# Neural-network predictions for possibly hypothetical materials (not first-principles results)

## BaBi2O4 (C2/m), hydrogen-on-oxygen substitution, in the growth that favours it most
ML-r²SCAN+rVV10 with HSE06 band edges results
remark: further charges may be stable
defect formation enthalpy with the Fermi energy at midgap: 0.42 eV

## lutetium tantalate (P2/c), phosphorus interstitial
an ML model of the study of a defect (r²SCAN, against HSE06's band edges) results
remark: further charges may be stable
defect formation energy at mid-gap under the most favorable growth conditions: 3.65 eV

## BeHfN2 (Pna21), Al on Hf's site, in the growth that favours it most
ML-r²SCAN with HSE06 band edges results
remark: further charges may be stable
defect formation enthalpy with the Fermi energy at midgap: 0.40 eV

## Sr3Al2F12 (Pnnm), oxygen-on-fluorine substitution, in the growth that favours it most
ML-r²SCAN with HSE06 band edges results
remark: further charges may be stable
defect formation enthalpy with the Fermi energy at midgap: 0.67 eV

## Sr2PO3N (Pnma), hydrogen interstitial, in the growth that favours it most
ML-r²SCAN with HSE06 band edges results
remark: further charges may be stable
defect formation enthalpy with the Fermi energy at midgap: 1.48 eV

## NdBiO3 (Pnma), Zr on Nd's site, in the growth that favours it most
ML-r²SCAN with HSE06 band edges results
remark: further charges may be stable
defect formation enthalpy with the Fermi energy at midgap: 1.34 eV

## scandium oxide (Ia-3), potassium interstitial
an ML model of the study of a defect (r²SCAN, against HSE06's band edges) results
remark: further charges may be stable
defect formation energy at mid-gap under the most favorable growth conditions: 4.73 eV

## BaS2 (C2/c), F on S's site, in the growth that favours it most
ML-r²SCAN+rVV10 with HSE06 band edges results
remark: further charges may be stable
defect formation enthalpy with the Fermi energy at midgap: 1.42 eV

## Be2GeMgSe4 (I-4), vacant magnesium site, in the growth that favours it most
ML-r²SCAN with HSE06 band edges results
remark: further charges may be stable
defect formation enthalpy with the Fermi energy at midgap: -0.07 eV

## Ba3Y4Lu2Sn3Se18 (Ima2), vacant selenium site, in the growth that favours it most
ML-r²SCAN with HSE06 band edges results
remark: further charges may be stable
defect formation enthalpy with the Fermi energy at midgap: 1.01 eV

## KSi2P3 (C2/c), Sc on Si's site
an ML model of the study of a defect (r²SCAN, against HSE06's band edges) results
remark: further charges may be stable
defect formation energy at mid-gap under the most favorable growth conditions: 1.98 eV

## Zn4Se3S (R3m), hydrogen interstitial
an ML model of the study of a defect (r²SCAN, against HSE06's band edges) results
remark: further charges may be stable
defect formation energy at mid-gap under the most favorable growth conditions: 2.02 eV

## Sn7GeO16 (Immm), chlorine interstitial
an ML model of the study of a defect (r²SCAN, against HSE06's band edges) results
remark: further charges may be stable
defect formation energy at mid-gap under the most favorable growth conditions: 5.81 eV

## Sc2GaAlTe6 (P21/m), interstitial Pd
an ML model of the study of a defect (r²SCAN, against HSE06's band edges) results
remark: further charges may be stable
defect formation energy at mid-gap under the most favorable growth conditions: 1.01 eV

## RuMo2Se4 (P-1), fluorine interstitial, in the growth that favours it most
ML-r²SCAN with HSE06 band edges results
remark: further charges may be stable
defect formation enthalpy with the Fermi energy at midgap: 1.27 eV

## SrZnF4 (I41/a), La on Sr's site, in the growth that favours it most
ML-r²SCAN with HSE06 band edges results
remark: further charges may be stable
defect formation enthalpy with the Fermi energy at midgap: -1.31 eV

## MgAl2SnN4 (I-42m), vacant magnesium site, in the growth that favours it most
ML-r²SCAN with HSE06 band edges results
remark: further charges may be stable
defect formation enthalpy with the Fermi energy at midgap: 5.14 eV

## Al2SbP (I-42d), silicon-on-aluminum substitution
an ML model of the study of a defect (r²SCAN+rVV10, against HSE06's band edges) results
remark: further charges may be stable
defect formation energy at mid-gap under the most favorable growth conditions: 0.60 eV

## Ca3B6Se8S4 (P-1), sulfur-on-boron antisite, in the growth that favours it most
ML-r²SCAN with HSE06 band edges results
remark: further charges may be stable
defect formation enthalpy with the Fermi energy at midgap: 2.11 eV

## Be3AlCd9AgSe14 (Pm), aluminum-on-selenium antisite, in the growth that favours it most
ML-r²SCAN with HSE06 band edges results
remark: further charges may be stable
defect formation enthalpy with the Fermi energy at midgap: 3.90 eV

## La3GaO6 (Cmc21), magnesium-on-gallium substitution, in the growth that favours it most
ML-r²SCAN with HSE06 band edges results
remark: further charges may be stable
defect formation enthalpy with the Fermi energy at midgap: -0.21 eV

## zirconium diselenide (P-3m1), fluorine-on-selenium substitution, in the growth that favours it most
ML-r²SCAN+rVV10 with HSE06 band edges results
remark: further charges may be stable
defect formation enthalpy with the Fermi energy at midgap: 0.45 eV

## tungsten ditelluride (P63/mmc), niobium-on-tungsten substitution, in the growth that favours it most
ML-r²SCAN+rVV10 with HSE06 band edges results
remark: further charges may be stable
defect formation enthalpy with the Fermi energy at midgap: -0.15 eV

## potassium monophosphide (P212121), phosphorus self-interstitial, in the growth that favours it most
ML-r²SCAN+rVV10 with HSE06 band edges results
remark: further charges may be stable
defect formation enthalpy with the Fermi energy at midgap: 1.54 eV

## AsP (Pnma), vacant phosphorus site, in the growth that favours it most
ML-r²SCAN+rVV10 with HSE06 band edges results
remark: further charges may be stable
defect formation enthalpy with the Fermi energy at midgap: 1.37 eV

## CsCdAs3O9 (Pnma), vacant cesium site, in the growth that favours it most
ML-r²SCAN with HSE06 band edges results
remark: further charges may be stable
defect formation enthalpy with the Fermi energy at midgap: 1.21 eV

## Mg26ZnS27 (F-43m), vacant magnesium site, in the growth that favours it most
ML-r²SCAN+rVV10 with HSE06 band edges results
remark: further charges may be stable
defect formation enthalpy with the Fermi energy at midgap: 1.99 eV

## CaZnGe2O6 (C2/c), vacant germanium site, in the growth that favours it most
ML-r²SCAN with HSE06 band edges results
remark: further charges may be stable
defect formation enthalpy with the Fermi energy at midgap: 4.44 eV

## BeCdGe2P4 (I-4), vacant beryllium site, in the growth that favours it most
ML-r²SCAN with HSE06 band edges results
remark: further charges may be stable
defect formation enthalpy with the Fermi energy at midgap: 1.38 eV

## ScAlN2 (Pmc21), C on N's site, in the growth that favours it most
ML-r²SCAN with HSE06 band edges results
remark: further charges may be stable
defect formation enthalpy with the Fermi energy at midgap: 1.09 eV

## Be4Se3S (P63mc), fluorine-on-selenium substitution
an ML model of the study of a defect (r²SCAN, against HSE06's band edges, with one trapped carrier's self-interaction removed) results
remark: further charges may be stable
defect formation energy at mid-gap under the most favorable growth conditions: 1.91 eV

## NaBaScWO6 (F-43m), interstitial W, in the growth that favours it most
ML-r²SCAN with HSE06 band edges results
remark: further charges may be stable
defect formation enthalpy with the Fermi energy at midgap: -0.67 eV